1. SnZrBi$_2$S$_6$ (Cmc2$_1$): ML-r2SCAN+rVV10 estimated E$_{gap}$ 1.18 eV
2. Ti4CN3 (Cmmm): ML-r2SCAN average linear thermal expansivity at T = 300 K 6.8 ×10⁻⁶ K⁻¹